Throughout this document, values are a machine-learned model's estimates of what the named functional would produce, not calculations or measurements. Some random noise has been added.

We report the ML-r2SCAN interface segregation energy for a single Fe interstitial at the interface of Si(110) with an overlayer of Er (remark: an idealized interface) as about -2.6 eV.
For the Mo interstitial at the Si(110) face beneath a layer of Sr (remark: an idealized interface), we find the ML-r2SCAN interface segregation energy (lowest-energy interface site minus semiconductor bulk site) to be -1.17 eV.
Q: What is the ML-r2SCAN interface segregation energy (referenced to the dopant inside the semiconductor, negative if the best interface site attracts it) for one Sn atom in place of a host Ge atom located at the Ge(110)/Ti5Si3 (Mn5Si3 type) boundary (remark: an idealized interface)? A: -0.4 eV.
The interface segregation energy (referenced to the dopant inside the semiconductor, negative if the best interface site attracts it) obtained with ML-r2SCAN for the Pt3Ga/Si(001) interface with a single Hf interstitial (remark: an idealized interface) is -3.2 eV.
For a single Ti interstitial in the interfacial region of Cu3Se2/Si(001) (remark: an idealized interface), the interface segregation energy (referenced to the dopant inside the semiconductor, negative if the best interface site attracts it) expected from ML-r2SCAN is about -2.07 eV.
Turning to an extra Cr atom between lattice sites at the boundary between Si(110) and a film of CaSi (CrB type) (remark: an idealized interface), the ML-r2SCAN interface segregation energy (referenced to the dopant inside the semiconductor, negative if the best interface site attracts it) amounts to about -0.9 eV.
Entry for one Au atom in an interstitial position sitting between the TiSi film and the SiGe(001) surface (remark: an idealized interface): ML-r2SCAN best-site segregation energy (interface minus semiconductor interior) = about -3.5 eV.
Method: ML-r2SCAN; property: solute segregation energy (energy with the dopant at its preferred interface site less that with it in the semiconductor); structure: Sc at an interstitial site in the interfacial region of Nb3Au2 (relaxed from COD 1510447)/Ge(001) (remark: an idealized interface); value: -2.53 eV.
What does ML-r2SCAN give for the best-site segregation energy of the C-on-Si substitution in the interfacial region of ScP/Si(001) (remark: an idealized interface)? 0.6 eV.
With ML-r2SCAN, the interfacial segregation energy for interstitial Pd at the SiGe(001) face beneath a layer of Mo2C (ζ-Fe2N type) (remark: an idealized interface) is -1.4 eV.
What does ML-r2SCAN give for the segregation energy (energy change on moving the dopant from inside the semiconductor to its most stable interface site) of the Au_i defect at the junction of Ti3Ir (relaxed from COD 1537950) and Si(110) (remark: an idealized interface)? about -2.18 eV.
Result for the Ni2Ge/Ge(110) interface with the Au_i defect (remark: an idealized interface), ML-r2SCAN level, bulk-to-interface transfer energy (dopant energy at the best interface site minus that in the semiconductor): about -2.26 eV.
Modelling Be on the Si sublattice at the SiGe(110) face beneath a layer of Re (hcp) (remark: an idealized interface) with ML-r2SCAN, one finds that the segregation energy per atom (most stable interface position minus a position inside the semiconductor) is -0.83 eV.
With the ML-r2SCAN functional, the segregation energy (best interface site versus semiconductor bulk, negative values favour pile-up) for the Ru_i defect at the Ge(001) face beneath a layer of Er3Si5 (AlB2 type with ordered vacancies) (remark: an idealized interface) works out to -2.5 eV.
